README: all listed values are machine-learned estimates of what the stated method would give and should not be cited as calculations or measurements. Some random noise has been added.

The ML-r2SCAN prediction for the segregation energy of interstitial O where Y (hcp) meets Si(110) (remark: an idealized interface) is -3.6 eV.
We report the ML-r2SCAN dopant segregation energy (best interface site relative to the semiconductor interior, negative if the interface is preferred) for Cl at an interstitial site at the junction of WGe2 (MoSi2 type) and Si(110) (remark: an idealized interface) as -3.2 eV.
For interstitial Li placed at the ZrNi2Si2-on-Si(001) interface (remark: an idealized interface), the segregation energy (best interface site versus semiconductor bulk, negative values favour pile-up) at the ML-r2SCAN level of theory is -0.4 eV.
At the ML-r2SCAN level, the bulk-to-interface transfer energy (dopant energy at the best interface site minus that in the semiconductor) for a single Sc interstitial at the junction of NbGe2 (CrSi2 type) and Si(110) (remark: an idealized interface) is about -2.47 eV.
For a system consisting of an interface between AuZn (relaxed from COD 1510322) and Si(110) containing a substitutional B atom (remark: an idealized interface), the ML-r2SCAN interfacial segregation energy is -0.20 eV.
In the case of an interstitial Au atom located at the Si(111)/Rh2Sn boundary (remark: an idealized interface), the segregation energy (energy change on moving the dopant from inside the semiconductor to its most stable interface site) from ML-r2SCAN is about -3.07 eV.
Applied to the N_Si substitutional defect in the interfacial region of CoSi2/Si(111) (remark: an idealized interface), ML-r2SCAN gives the segregation energy (energy change on moving the dopant from inside the semiconductor to its most stable interface site) as -0.5 eV.
Using ML-r2SCAN, we find that the solute segregation energy (energy with the dopant at its preferred interface site less that with it in the semiconductor) for substitutional C on the Si site at the plane of contact between PdCu3 (relaxed from COD 5910109) and Si(111) (remark: an idealized interface) is -1.1 eV.
The ML-r2SCAN value of the segregation energy (energy change on moving the dopant from inside the semiconductor to its most stable interface site) for Sn substituting for Ge at the plane of contact between ZrRh3 and Ge(110) (remark: an idealized interface) is about -0.45 eV.
For reference, the ML-r2SCAN minimum segregation energy (interface minus semiconductor interior, at the most favourable site) for the PtSn2 (relaxed from COD 1539835)/Si(001) heterointerface hosting substitutional Ge (remark: an idealized interface) is about 0.0 eV.
Here the best-site segregation energy (interface minus semiconductor interior) for one Mo atom in an interstitial position at the interface of Cr (bcc) on Si(001) (remark: an idealized interface) is given by ML-r2SCAN as about -2.77 eV.
Modelling a single Ti interstitial at the SiGe(001) face beneath a layer of Hf2Si (remark: an idealized interface) with ML-r2SCAN, one finds that the interfacial dopant segregation energy is -2.7 eV.
When Be occupying one Si site at the plane of contact between Er5Si3 (Mn5Si3 type) and Si(111) (remark: an idealized interface) is treated with ML-r2SCAN, the bulk-to-interface segregation energy is -1.46 eV.
The predicted bulk-to-interface transfer energy (dopant energy at the best interface site minus that in the semiconductor) for the Rh2Ge/Ge(111) interface with a single Au interstitial (remark: an idealized interface), using ML-r2SCAN, is -2.1 eV.
With the ML-r2SCAN functional, the dopant segregation energy (best interface site relative to the semiconductor interior, negative if the interface is preferred) for the P_Si substitutional defect at the interface of SiGe(001) with an overlayer of Sc (hcp) (remark: an idealized interface) works out to -1.37 eV.
For the interfacial dopant segregation energy of one Bi atom in place of a host Si atom at the plane of contact between WSi2 and SiGe(110) (remark: an idealized interface), ML-r2SCAN yields -1.18 eV.
In the case of substitutional S at the plane of contact between amorphous HfO2 and Si(001) (remark: an idealized interface; a learned potential made the glass), the interface segregation energy (lowest-energy interface site minus semiconductor bulk site) from ML-r2SCAN is about -1.05 eV.
The entry for a substitutional As atom at the boundary between Ge(111) and a film of Ti2Pd (remark: an idealized interface) records the ML-r2SCAN segregation energy (energy change on moving the dopant from inside the semiconductor to its most stable interface site) as -1.7 eV.
